Estimated by a model fitted to DFT

Calculations on Sr(001) deposited on ThO2(110) (fluorite type) with surrogate r2SCAN+rVV10 (remark: this method failed a lab check: a work of adhesion's change between two substrates) yield a work of separation of 0.92 J m⁻².
Calculations on Ag(111) deposited on Sn-ended SrSnO3(010) (orthorhombic perovskite type) with surrogate r2SCAN+rVV10 (remark: this method failed a lab check: a work of adhesion's change between two substrates) yield a work of separation of 1.19 J m⁻².
Calculations on the R-3m LiCoO2(10-14)/Pnma CaSnO3(010) interface with surrogate r2SCAN+rVV10 yield a work of separation of 2.14 J m⁻².
With surrogate r2SCAN+rVV10, we obtain for the P-3m1 BaMg2Bi2(0001)/Fm-3m CaS(100) interface a work of separation of 0.77 J m⁻².
With surrogate r2SCAN+rVV10, we obtain for the I4/m Ti5Te4(110)/P6_3/mmc Cr2AlC(0001) interface a work of separation of 2.52 J m⁻².
Calculations on the P-42_1c Pd4S(110)/P4_2/mnm MoO2(101) interface with surrogate r2SCAN+rVV10 yield a work of separation of 2.14 J m⁻².
Calculations on the P6/mmm NbB2(11-20)/Pnnm FeSe2(010) interface with surrogate r2SCAN+rVV10 (remark: this method failed a lab check: work of separation) yield a work of separation of 1.23 J m⁻².
With surrogate r2SCAN+rVV10, we obtain for the Pm-3n V3Sb(100)/Pmmn TaNi3(010) interface a work of separation of 4.5 J m⁻².